Estimates for ideal, clean interfaces

[ML-estimated r²SCAN+rVV10] TiN(001) on Mo2N(100) (anti-anatase structure) (remark: this method has passed no lab check, and failed one on pairs that react): work of separation = 3.5 J m⁻²